Estimated by a model fitted to DFT

[ML-HSE06] 4H-SiC, interstitial Co in the first coordination shell of a single Be atom replacing Si: charge-conserving binding energy for Be_Si(-1) + Co_i(+1) → Be_Si–Co_i(0) = 2.6 eV
[ML-predicted HSE06] monoclinic HfO2, complex of a single Cu interstitial and interstitial Ni at nearest-neighbour separation: binding energy (positive if they attract) (Cu_i(+2) + Ni_i(+2) → Cu_i–Ni_i(+4)) = -0.71 eV
[ML-estimated HSE06] baddeleyite (ZrO2), nearest-neighbour pair of one Zn atom in place of a host Zr atom and the Sr-on-Zr substitution: binding energy for Sr_Zr(0) + Zn_Zr(-2) → Sr_Zr–Zn_Zr(-2) = 1.49 eV
[surrogate HSE06] sapphire (Al2O3), 1NN complex of an empty Al lattice site with interstitial K: binding energy (positive if they attract) (v_Al(-3) + K_i(+1) → v_Al–K_i(-2)) = 2.81 eV